compound & space group & theory & L* value \\
\hline
CoNi$_{14}$Cu & #38 & ML-r2SCAN & 86.1 \\